Mg4Al7Co3Pd2 in I4/mmm
functional: ML-r2SCAN
B/G ratio: 1.77

Sr2GaCu3 in Pmm2, no. 25
functional: ML-r2SCAN
B/G ratio: 2.51

TiNbVSn in P4/nmm
functional: ML-r2SCAN
B/G ratio: 2.26

Fr7Ca7MgH23 in Pc
functional: ML-r2SCAN
B/G ratio: 1.50

ordered K0.5Na0.5PCS4 in P-1, no. 2
functional: ML-r2SCAN+rVV10
B/G ratio: 2.13

AgMgInSe3 in C2221
functional: ML-r2SCAN
B/G ratio: 3.63

Ti4AuPdN2 in P-6m2, no. 187
functional: ML-r2SCAN
B/G ratio: 2.24

Gd2Ag2GeSi in P-6m2
functional: ML-r2SCAN
B/G ratio: 1.79

CoZrNbO6 in P312
functional: ML-r2SCAN+U
B/G ratio: 2.09

EuZnGe in P63/mmc, no. 194
functional: ML-r2SCAN
B/G ratio: 1.29

MgPt(AlO3)2 in P4mm, no. 99
functional: ML-r2SCAN
B/G ratio: 2.04

Hf4Ru3Zn in P4/mmm
functional: ML-r2SCAN
B/G ratio: 1.95

HfPu3C in Cm, no. 8
functional: ML-r2SCAN
B/G ratio: 1.57

ScTaCu4Al2 in I41/amd, no. 141
functional: ML-r2SCAN
B/G ratio: 2.18

YScIr in P-4n2
functional: ML-r2SCAN
B/G ratio: 6.41

Ca5Rh6Hf in Cmmm, no. 65
functional: ML-r2SCAN
B/G ratio: 2.29

MoIr5Zn4 in R3m
functional: ML-r2SCAN
B/G ratio: 2.54

Bi3Ga5S12 in C2/m, no. 12
functional: ML-r2SCAN
B/G ratio: 1.73

La8Al6Cu3Pd3Pt2 in R3m
functional: ML-r2SCAN
B/G ratio: 2.61

Sr2Ag2BiSb in P-6m2, no. 187
functional: ML-r2SCAN+rVV10
B/G ratio: 1.63

Ti5WAs2 in I4/mcm
functional: ML-r2SCAN
B/G ratio: 1.99

In15H16CuN3O3S in P-1, no. 2
functional: ML-r2SCAN+rVV10
B/G ratio: 2.41

BiSeI (bismuth selenoiodide) in Pnma, no. 62
functional: ML-r2SCAN+rVV10
B/G ratio: 2.02

Y10Ag2Sn10Pd3 in R3m, no. 160
functional: ML-r2SCAN+rVV10
B/G ratio: 1.93